About these data: all values are estimated by a machine-learned model of the named method and are neither calculated nor measured. Some random noise has been added.

According to surrogate HSE06, the total association energy (energy released when the vacancy and all dopants come together, all species neutral) for a complex of one vacancy and two Bi and two Te on adjoining lattice sites in Ge equals about 7.69 eV.
With the surrogate HSE06 functional, the defect binding energy (pair and separate parts all uncharged, positive means bound) for P occupying one Ge site adjacent to interstitial Li in SiGe, ordered as zinc blende (the real alloy is random) works out to -0.01 eV.
We report the surrogate HSE06 pair binding energy (neutral charge states, negative if unbound) for the 1NN complex of Ba on the Si sublattice with Cl at an interstitial site in silicon as about 2.3 eV.
The entry for In at a site normally held by Si and Sc on a host lattice site on neighbouring sites in silicon records the surrogate HSE06 neutral-pair binding energy (positive when the pair is more stable than its separate neutral parts) as 0.1 eV.
The entry for the nearest-neighbour pair of Pt at a site normally held by Ge and Fe occupying one Si site in SiGe, ordered as zinc blende (the real alloy is random) records the surrogate HSE06 binding energy (separated minus paired, all defects neutral) as about 0.57 eV.
In the surrogate HSE06 description of substitutional vanadium on the Si site next to substitutional Ca in Si (Fd-3m), the neutral-pair binding energy (positive when the pair is more stable than its separate neutral parts) is 3.3 eV.
Surrogate HSE06 | substitutional F on the Si site in the first coordination shell of one Ni atom in an interstitial position in silicon (remark: all defects neutral) | defect-pair binding energy | 2.5 eV
Evaluating the attachment energy (one extra neutral interstitial joining a neutral cluster, positive if bound) for Cr at an interstitial site held at a vacant site bordered by three S in substitutional positions in silicon with surrogate HSE06 gives about 1.3 eV.
With surrogate HSE06, the neutral binding energy (referenced to the two isolated neutral defects, positive if pairing is favoured) for interstitial Co adjacent to substitutional Cl in silicon is 1.62 eV.
What does surrogate HSE06 give for the total binding energy (fully separated minus clustered, neutral charge states throughout) of a vacancy decorated with one P and three Zn on adjacent substitutional sites in Si? 6.80 eV.
In the case of the complex formed when one Al atom in an interstitial position joins a vacancy decorated with four Ga on adjacent substitutional sites in germanium (remark: all defects neutral), the incremental interstitial binding energy from surrogate HSE06 is 3.9 eV.
